{"formula": "La6NiPt5", "sg": "Cmmm", "xc": "ML-DFT (r2SCAN)", "solar absorptance of an opaque sample [%]": 45}
{"formula": "Sr4CuIn3", "sg": "#25", "xc": "ML-DFT (r2SCAN)", "solar absorptance of an opaque sample [%]": 43}
{"formula": "TaVNb4", "sg": "#123", "xc": "ML-DFT (r2SCAN)", "solar absorptance of an opaque sample [%]": 33}
{"formula": "Zr19Al2Cu5Ag6", "sg": "#193", "xc": "ML-DFT (r2SCAN)", "solar absorptance of an opaque sample [%]": 39}
{"formula": "BaCu7As4S", "sg": "#187", "xc": "ML-r²SCAN+rVV10", "solar absorptance of an opaque sample [%]": 49}
{"formula": "Ba2Al3In18Fe", "sg": "#65", "xc": "ML-DFT (r2SCAN)", "solar absorptance of an opaque sample [%]": 23}
{"formula": "Ca8Rh3Sc2", "sg": "#65", "xc": "ML-DFT (r2SCAN)", "solar absorptance of an opaque sample [%]": 41}
{"formula": "Ag4MgSn2Sb", "sg": "#10", "xc": "ML-DFT (r2SCAN)", "solar absorptance of an opaque sample [%]": 26}
{"formula": "V3In", "sg": "Pm-3n", "xc": "ML-DFT (r2SCAN)", "solar absorptance of an opaque sample [%]": 46}
{"formula": "La2Pd2GeMn", "sg": "#187", "xc": "ML-DFT (r2SCAN)", "solar absorptance of an opaque sample [%]": 47}
{"formula": "UAsTh", "sg": "I4/mmm", "xc": "ML-DFT (r2SCAN)", "solar absorptance of an opaque sample [%]": 42}
{"formula": "MgHfIrBa", "sg": "#69", "xc": "ML-DFT (r2SCAN)", "solar absorptance of an opaque sample [%]": 49}